Surrogate-model predictions

Au migration by the vacancy mechanism in TiN in Fm-3m (rock-salt, on N's site, paired with a vacancy of N) was studied in estimated r²SCAN, where its migration barrier equals 3.57 eV.